Estimates for ideal, clean interfaces

{"compound": "cubic MgCu2(100)/cubic GeTe(100) interface", "method": "ML-r2SCAN+rVV10", "remark": "this method failed a lab check: work of separation", "ideal work of separation [J m⁻²]": 1.57}